Predictions of a model fitted to DFT (not calculations):

According to ML-r2SCAN+rVV10, orthorhombic Cl2HgLi2Se (Cmc21, no. 36) has a predicted band gap of 3.06 eV.